# ML estimates for known or invented materials (not first-principles results)

We ran ML-HSE06 on Na2Zr6O6N3 in P-31m, #162 and found that its predicted bandgap is 0.0 eV. We ran ML-HSE06 on ordered K1.5Rb2Li1.5Ti2OF11 in I4mm, #107 and found that its predicted bandgap is 5.5 eV. We ran ML-r²SCAN+rVV10 on the Rh3Te4 bilayer (remark: this method failed a lab check) and found that its separation energy per unit area is 0.70 J/m2. When TlAlO3 in Pnma, #62 is calculated with ML-HSE06, the predicted bandgap is 2.1 eV.